Machine-learning estimates, not calculations

monoclinic HfO2, interstitial Cu next to interstitial K by estimated HSE06 → E_B (neutral) 1.47 eV
SiC [P63mc], In_i [+1], 4H by surrogate HSE06 → long-range migration barrier 2.28 eV